Properties predicted by machine learning (not first-principles results):

Sc₂Ti₃Ge₄ (210) [Pnma, orthorhombic] by ML-r2SCAN meta-GGA → WF 4.10 eV